crystal, symmetry, functional, ΔE(VB1–VB2) [eV]
Hg2CdZnF6, P4/mmm, ML-DFT (r2SCAN), 0.473
CePtSBr2, P21/c, ML-r²SCAN+rVV10, 0.002
Sr8H3Se3I7, R3m, ML-r²SCAN+rVV10, 0.006
CsFeTe2, I-4m2, ML-r²SCAN+rVV10, 0.138
OS, C2, ML-r²SCAN+rVV10, 0.580
K3NaLi2Mo3O12, P-1, ML-DFT (r2SCAN), 0.001
Cs2Al2SeS3, Cm, ML-r²SCAN+rVV10, 0.136
CsRbSiSe3, P21, ML-r²SCAN+rVV10, 0.008
GeH2Br2, C2/m, ML-r²SCAN+rVV10, 0.702
LiYSeTe, P21, ML-DFT (r2SCAN), 0.053
PbZnO2, P3121, ML-DFT (r2SCAN), 0.003
Ac2Ag2TeS3, Cm, ML-DFT (r2SCAN), 0.378